Surrogate-model predictions

compound & functional & remark & W$_{sep}$ [J/m2] \\
\hline
ScGe$_{2}$ (001) grown on Ti$_{3}$Se$_{4}$ (10$\bar{1}$0) & ML-estimated r²SCAN+rVV10 & - & 1.38 \\
R-3m PtCoO2(11-20) on P63/m Nb3Se4(11-20) & ML-estimated r²SCAN+rVV10 & - & 1.26 \\
CaCrO$_{4}$ (100) grown on MgGeAs$_{2}$ (100) & ML-estimated r²SCAN+rVV10 & - & 0.6 \\
Hf$_{5}$Ge$_{3}$ (10$\bar{1}$1) grown on RbTmS$_{2}$ (10$\bar{1}$4) & ML-estimated r²SCAN+rVV10 & this method failed a lab check: work of separation & 1.64 \\
SrF$_{2}$ (111) grown on MgO (100) & ML-estimated r²SCAN+rVV10 & - & 0.44 \\
Co$_{2}$AlSi$_{2}$ (01$\bar{1}$1) grown on CaWO$_{4}$ (001) & ML-estimated r²SCAN+rVV10 & this method failed a lab check: work of separation & 0.94 \\
RhSi (110) grown on Ti (10$\bar{1}$0) & ML-estimated r²SCAN+rVV10 & - & 4.3 \\
Fm-3m Co2MnGa(110) on P42/ncm AuI(001) & ML-estimated r²SCAN+rVV10 & this method failed a lab check: work of separation & 0.66 \\